Estimated by a model fitted to DFT

NiSb (0001) (P6₃/mmc) on Nb (100) (Im3̄m); ML-predicted r2SCAN+rVV10; ideal work of separation: 4.6 J/m²
LaOCl (001) (P4/nmm) on CuI (100) (F4̄3m); ML-predicted r2SCAN+rVV10; ideal work of separation: 0.4 J/m²